a-(SiO₂)₀.₅₃₉(Y₂O₃)₀.₁₉₈(MgO)₀.₂₆₃ / ML-r2SCAN+rVV10 (remark: a learned potential made the glass) / formation energy E_f -3.30 eV atom⁻¹
a-(SiO₂)₀.₆₇₉(Li₂O)₀.₁₁₉(B₂O₃)₀.₀₇₁(TiO₂)₀.₁₃₁ / ML-r2SCAN+rVV10 (remark: a learned potential made the glass) / formation energy E_f -2.89 eV atom⁻¹
amorphous Lu68Pb32 oxide / ML-r2SCAN+rVV10 (remark: a learned potential made the glass) / formation energy E_f -2.98 eV atom⁻¹
a-La₁₇Ti₁₃Se₇₀ (at.%) / ML-r2SCAN+rVV10 (remark: a learned potential made the glass) / formation energy E_f -1.16 eV atom⁻¹